Estimated by a model fitted to DFT

estimated HSE06 run on baddeleyite-type HfO2, first-neighbour pair formed by one Y atom in place of a host Hf atom and one P atom in place of a host O atom (remark: shallow levels aren't counted) finished: E(+6/+4) − E_VBM = 1.36 eV
surrogate HSE06 run on 4H-SiC, one Ge atom in place of a host C atom and interstitial F side by side (remark: shallow levels aren't counted) finished: CBM-referenced depth of ε(0/-1) = 2.07 eV